crystal; symmetry; functional; result
BiGaO6S; P-31c, no. 163; ML-r2SCAN; vibrational free energy (1000 K) -186 meV/atom
Mg3YPt4; Pmma; ML-r2SCAN; interband ε2 (0.75 eV) 53
CMgRh3; P2/m, no. 10; ML-r2SCAN; plasmonic quality −ε1/ε2 at 633 nm 0.18
In2NiPSb4Zr5; P1, no. 1; ML-r2SCAN; largest spin moment within a sphere 0.36 μB
AgLu2Ni; P-6m2, no. 187; ML-r2SCAN; interband ε2 (1 eV) 30.0
C2NSc3; P-3m1, no. 164; ML-r2SCAN; plasmonic quality −ε1/ε2 at 633 nm 0.05
Ti4Te2Mo3Rh3; P2/m; ML-r2SCAN; states at Fermi level with spin-orbit coupling 0.555 per eV per atom
Ga4N5Na2Th4; P-3m1, no. 164; ML-r²SCAN+rVV10; states at Fermi level 0.201 per eV per atom